ML estimates for possibly hypothetical materials (not first-principles results)

Crystal & Space group & Theory & Remark & Result \\
\hline
Li₄MnO₄ & P-1 & ML-r²SCAN+U & - & bulk modulus 86 GPa \\
amorphous Sb20Se73S7 & - & ML-r²SCAN with HSE06's shift & a learned potential made the glass; this method failed a lab check & estimated Tauc gap 1.24 eV \\